Compound	Symmetry	Case	Functional	Ionisation energy [eV]
lithium indium nitride (Li6InN3)	C2/m	(20-1) surface plane	ML-r2SCAN	3.10